Calculated results with some random noise added

Formula; Space group; System; Functional; Result
monoclinic HfO2; -; O vacancy with Zr at a site normally held by Hf as its nearest neighbour; approximate HSE06; binding energy for Zr_Hf(0) + v_O(+2) → Zr_Hf–v_O(+2) -0.1 eV
Hf0.5Zr0.5O2 in hafnia's polar orthorhombic form, with Hf and Zr in alternate (001) planes; -; Sc occupying one Hf site and a single Y atom replacing Zr on neighbouring sites; approximate HSE06; binding energy (Fermi level at the conduction band's bottom) -0.36 eV
α-Al2O3; -; Ca replacing an Al atom paired with substitutional Ti on the Al sublattice; approximate HSE06; binding energy of the pair in charge state -1 0.2 eV
wurtzite GaN; -; Al on Ga's site next to P on N's site; approximate HSE06; reaction energy gain for Al_Ga(0) + P_N(0) → Al_Ga–P_N(0) -0.23 eV
HfSiO4; I41/amd; nearest-neighbour pair of a vacancy on the O sublattice and N substituting for O; approximate HSE06; binding energy of the complex formed via N_O(-1) + v_O(-2) → N_O–v_O(-3) -0.37 eV
rock-salt MgO; -; N_O substitution next to Na at a Mg site; approximate HSE06; pair binding energy (N_O(+3) + Na_Mg(0) → N_O–Na_Mg(+3)) 2.11 eV
β-Si3N4; -; Al on the Si sublattice immediately neighbouring the Al-on-Si substitution; approximate HSE06; binding energy (positive if they attract) (Al_Si(-1) + Al_Si(0) → Al_Si–Al_Si(-1)) 0.53 eV
diamond-cubic Ge; Fd-3m; Al on Ge's site next to Bi on Ge's site; approximate HSE06; binding energy (positive if they attract) (Fermi level at mid-gap) 0.46 eV